Approximate values from a learned model for real and hypothetical materials.

When the Ga1 Gd1 Li2 Se4(101) surface (space group I-42m) is calculated with ML-r²SCAN, the surface energy is 0.5 J/m².
We ran ML-r²SCAN on a neutral vacant Fe site (VFe) in Co1 Fe6 Si1 (space group R3m) (in the iron-rich limit) and found that its formation energy is 1.2 eV.